Surrogate-model predictions

With ML-DFT-r2SCAN, we obtain for cubic LaBSe₂I₂ (I4̄3m, cubic) an optical dielectric constant calculated with r2SCAN of 5.16.
With ML-DFT-r2SCAN, we obtain for orthorhombic BiAgSeF₂ (Cmcm, orthorhombic) a clamped-ion dielectric permittivity ε(∞) of 5.93.
Calculations on triclinic Ti₁₆Bi₇LuO₄₄ (P1, triclinic) with ML-DFT-r2SCAN yield an optical dielectric constant calculated with r2SCAN of 5.88.
Calculations on tetragonal zinc manganite (I422, tetragonal) with ML-DFT-r2SCAN yield an optical dielectric constant calculated with r2SCAN of 5.49.
Calculations on tetragonal Sn₇Mn₂Li₁₄O₂₄ (I4/m, tetragonal) with ML-DFT-r2SCAN yield an optical dielectric constant calculated with r2SCAN of 3.75.
With ML-DFT-r2SCAN, we obtain for triclinic Tl₄GeSe₄ (P1̄, triclinic) an optical dielectric constant calculated with r2SCAN of 9.1.
With ML-DFT-r2SCAN, we obtain for orthorhombic Sr₂Rb₂Si₂O₇ (Pnn2, orthorhombic) a clamped-ion dielectric permittivity ε(∞) of 2.76.
Calculations on monoclinic GePtS (C2/m, monoclinic) with ML-r2SCAN and r2SCAN+rVV10 yield a clamped-ion dielectric permittivity ε(∞) of 16.5.
With ML-DFT-r2SCAN, we obtain for trigonal Be₂BaO₃ (P3̄m1, trigonal) a clamped-ion dielectric permittivity ε(∞) of 3.35.
Calculations on hexagonal ScSrO₃ (P6₃cm, hexagonal) with ML-DFT-HSE06 yield a clamped-ion dielectric permittivity ε(∞) of 3.58.
Calculations on rhombohedral ZrRaF₆ (R3̄, rhombohedral) with ML-r2SCAN+U and HSE06 yield a clamped-ion dielectric permittivity ε(∞) of 2.28.
Calculations on Cs2ZrOs(CN)6 (Fm-3m) with ML-DFT-r2SCAN yield an optical dielectric constant calculated with r2SCAN of 3.86.
Calculations on cubic TaGaSrBaO₆ (F4̄3m, cubic) with ML-DFT-r2SCAN yield an optical dielectric constant calculated with r2SCAN of 4.33.
Calculations on tetragonal PtRb₂O₂ (I4/mmm, tetragonal) with ML-DFT-r2SCAN yield a clamped-ion dielectric permittivity ε(∞) of 3.33.
With ML-DFT-r2SCAN, we obtain for TbVO4 (C2/c) a clamped-ion dielectric permittivity ε(∞) of 4.47.
With ML-DFT-r2SCAN, we obtain for RbHPbO3 (P21/m) an optical dielectric constant calculated with r2SCAN of 3.58.
Calculations on orthorhombic LiCsSeO₄ (Pnma, orthorhombic) with ML-DFT-HSE06 yield a clamped-ion dielectric permittivity ε(∞) of 2.38.
With ML-r2SCAN and HSE06, we obtain for tetragonal UTaVO₆ (P4₂nm, tetragonal) a clamped-ion dielectric permittivity ε(∞) of 5.27.
Calculations on tetragonal BeCd₄Se₅ (I4̄, tetragonal) with ML-DFT-HSE06 yield a clamped-ion dielectric permittivity ε(∞) of 6.03.
Calculations on Al3AsP2 (Cmc21) with ML-DFT-r2SCAN yield an optical dielectric constant calculated with r2SCAN of 7.68.
Calculations on orthorhombic Al₅Cu₂Li₃S₁₀ (Pna2₁, orthorhombic) with ML-DFT-r2SCAN yield an optical dielectric constant calculated with r2SCAN of 4.69.
Calculations on monoclinic iron(II) phosphate (P2₁/c, monoclinic) with ML-r2SCAN+U and HSE06 yield a clamped-ion dielectric permittivity ε(∞) of 3.01.
Calculations on orthorhombic SnMgAsP (I2₁2₁2₁, orthorhombic) with ML-DFT-r2SCAN yield an optical dielectric constant calculated with r2SCAN of 8.9.
Calculations on Ca2TmSbO6 (R-3) with ML-DFT-r2SCAN yield a clamped-ion dielectric permittivity ε(∞) of 3.68.